cubic Ta3Al2C (space group P4132), aluminum–tantalum anti-site defect pair, charge: 0 by ML-DFT-r2SCAN → formation energy of a pair of neighbouring anti-site defects 2.7 eV
monoclinic ScNdRhIrO6 (space group Cm), temperature: 300 by ML-DFT-r2SCAN → directionally averaged lattice thermal conductivity κl at 300 K for a monoisotopic composition (Peierls–Boltzmann equation, r2SCAN) 13 W/(m K)
V2NiPd (space group P4/mmm) by ML-DFT-r2SCAN → bulk resistivity at room temperature 18 μΩ cm
triclinic Ba2Ag2Te3As2P2 (space group P-1) by ML-DFT-r2SCAN → high-frequency dielectric constant 11